Calculated results with some random noise added

A nearest-neighbor pair of a vacancy on the Si site and an Au atom occupying a Si site in c-Si was studied in approximate HSE06, where its binding energy evaluated at mid-gap equals 3.72 eV.
Sc on Al's site next to Si on Al's site in wurtzite AlN was studied in approximate HSE06, where its binding energy of the 0 complex equals 0.62 eV.